Compound	Theory	Remark	ΔVt [V]
amorphous SiO₂/HfO₂ stack with an oxide layer whose cations are 50% niobium and 50% tungsten	ML-r²SCAN	a learned potential made the glass; this method failed a lab check; the HfO2 is largely crystalline	-0.215
stack with a mixed oxide of gallium (50%) and titanium (50%) between amorphous SiO₂ and amorphous HfO₂ at a coverage of 3.6×10¹⁴ cations/cm²	ML-r²SCAN	a learned potential made the glass; this method failed a lab check; the HfO2 is largely crystalline	0.046
amorphous SiO₂/HfO₂ stack with an oxide layer whose cations are 75% yttrium and 25% tantalum	ML-r²SCAN	a learned potential made the glass; this method failed a lab check; the HfO2 is largely crystalline	-0.284
amorphous SiO₂/HfO₂ stack with an oxide layer whose cations are 75% ytterbium and 25% dysprosium	ML-r²SCAN	a learned potential made the glass; this method failed a lab check; the HfO2 is largely crystalline	-0.300
stack with a mixed oxide of tin (50%) and indium (50%) between amorphous SiO₂ and amorphous HfO₂ at a coverage of 3.6×10¹⁴ cations/cm²	ML-r²SCAN	a learned potential made the glass; this method failed a lab check; the HfO2 is largely crystalline	-0.082
amorphous SiO2/HfO2 with an oxide layer of 75% Mg and 25% In	ML-r²SCAN	a learned potential made the glass; this method failed a lab check; the HfO2 is largely crystalline	-0.320
amorphous SiO₂/HfO₂ stack with an oxide layer whose cations are 75% tantalum and 25% tungsten	ML-r²SCAN	a learned potential made the glass; this method failed a lab check; the HfO2 is largely crystalline	-0.226
amorphous SiO₂/HfO₂ stack with an oxide layer whose cations are 75% molybdenum and 25% tantalum	ML-r²SCAN	a learned potential made the glass; this method failed a lab check; the HfO2 is largely crystalline	-0.265
amorphous SiO2/HfO2 with an oxide layer of 75% Sr and 25% Bi	ML-r²SCAN	a learned potential made the glass; this method failed a lab check; the HfO2 is largely crystalline	-1.141
amorphous SiO₂/HfO₂ stack with an oxide layer whose cations are 75% holmium and 25% cesium	ML-r²SCAN	a learned potential made the glass; this method failed a lab check; the HfO2 is largely crystalline	-0.700
amorphous SiO₂/HfO₂ stack with an oxide layer whose cations are 75% gallium and 25% samarium	ML-r²SCAN	a learned potential made the glass; this method failed a lab check; the HfO2 is largely crystalline	-0.084
amorphous SiO2/HfO2 with an oxide layer of 50% W and 50% Zr, at 10.9×10¹⁴ cations/cm²	ML-r²SCAN	a learned potential made the glass; this method failed a lab check; the HfO2 is largely crystalline	-0.150
amorphous SiO₂/HfO₂ with a dipole layer of Ce oxide (3.6×10¹⁴ cations/cm²)	ML-r²SCAN	a learned potential made the glass; this method failed a lab check; the HfO2 is largely crystalline	-0.486
amorphous SiO₂/HfO₂ stack with an oxide layer whose cations are 50% lanthanum and 50% titanium	ML-r²SCAN	a learned potential made the glass; this method failed a lab check; the HfO2 is largely crystalline	-0.355
amorphous SiO₂/HfO₂ stack with an oxide layer whose cations are 75% terbium and 25% niobium	ML-r²SCAN	a learned potential made the glass; this method failed a lab check; the HfO2 is largely crystalline	-0.285
amorphous SiO2/HfO2 with an oxide layer of 75% Cr and 25% Al	ML-r²SCAN	a learned potential made the glass; this method failed a lab check; the HfO2 is largely crystalline	-0.147
amorphous SiO₂/HfO₂ stack with an oxide layer whose cations are 75% vanadium and 25% tellurium	ML-r²SCAN	a learned potential made the glass; this method failed a lab check; the HfO2 is largely crystalline	-0.474
amorphous SiO₂/HfO₂ stack with an oxide layer whose cations are 50% gadolinium and 50% molybdenum	ML-r²SCAN	a learned potential made the glass; this method failed a lab check; the HfO2 is largely crystalline	-0.275
amorphous SiO₂/HfO₂ stack with an oxide layer whose cations are 75% neodymium and 25% yttrium	ML-r²SCAN	a learned potential made the glass; this method failed a lab check; the HfO2 is largely crystalline	-0.545
amorphous SiO₂/HfO₂ stack with an oxide layer whose cations are 50% samarium and 50% magnesium	ML-r²SCAN	a learned potential made the glass; this method failed a lab check; the HfO2 is largely crystalline	-0.439
amorphous SiO₂/HfO₂ stack with an oxide layer whose cations are 75% strontium and 25% beryllium	ML-r²SCAN	a learned potential made the glass; this method failed a lab check; the HfO2 is largely crystalline	-0.956
amorphous SiO2/HfO2 with an oxide layer of 75% Ba and 25% Al	ML-r²SCAN	a learned potential made the glass; this method failed a lab check; the HfO2 is largely crystalline	-1.076
amorphous SiO₂/HfO₂ stack with an oxide layer whose cations are 75% polonium and 25% terbium	ML-r²SCAN	a learned potential made the glass; this method failed a lab check; the HfO2 is largely crystalline	-0.786
amorphous SiO2/HfO2 with an oxide layer of 75% Ag and 25% Gd	ML-r²SCAN	a learned potential made the glass; this method failed a lab check; the HfO2 is largely crystalline	-0.887
amorphous SiO₂/HfO₂ stack with an oxide layer whose cations are 75% niobium and 25% tin	ML-r²SCAN	a learned potential made the glass; this method failed a lab check; the HfO2 is largely crystalline	-0.217
amorphous SiO2/HfO2 with an oxide layer of 50% Mg and 50% In	ML-r²SCAN	a learned potential made the glass; this method failed a lab check; the HfO2 is largely crystalline	-0.264
amorphous SiO2/HfO2 with an oxide layer of 75% Pa and 25% Y	ML-r²SCAN	a learned potential made the glass; this method failed a lab check; the HfO2 is largely crystalline	-0.178
amorphous SiO₂/HfO₂ stack with an oxide layer whose cations are 75% titanium and 25% scandium	ML-r²SCAN	a learned potential made the glass; this method failed a lab check; the HfO2 is largely crystalline	-0.066
amorphous SiO₂/HfO₂ stack with an oxide layer whose cations are 50% rubidium and 50% yttrium	ML-r²SCAN	a learned potential made the glass; this method failed a lab check; the HfO2 is largely crystalline	-1.264
amorphous SiO₂/HfO₂ stack with an oxide layer whose cations are 50% europium and 50% promethium	ML-r²SCAN	a learned potential made the glass; this method failed a lab check; the HfO2 is largely crystalline	-0.494
amorphous SiO₂/HfO₂ stack with an oxide layer whose cations are 75% samarium and 25% lanthanum	ML-r²SCAN	a learned potential made the glass; this method failed a lab check; the HfO2 is largely crystalline	-0.537
amorphous SiO₂/HfO₂ stack with an oxide layer whose cations are 75% gadolinium and 25% cerium	ML-r²SCAN	a learned potential made the glass; this method failed a lab check; the HfO2 is largely crystalline	-0.478